K5Te3 (I4/mcm) by ML-r2SCAN+rVV10 -> energy of formation -1.2 eV/atom
CaZn3Te4 (Pmn21) by ML-r2SCAN+rVV10 (remark: without LO-TO splitting) -> top optical phonon 218 cm-1
Ti11IrO24 (P2, monoclinic) by ML-r2SCAN+U and HSE06 -> static permittivity 74
BaAs6Ge2S8 (Pbcm, orthorhombic), substitutional selenium on the arsenic site (Se_As), at the allowed chemical potentials that minimize its formation energy by ML-r2SCAN with HSE06 band edges (remark: further charges may be stable) -> formation energy with Fermi level in mid gap 1.2 eV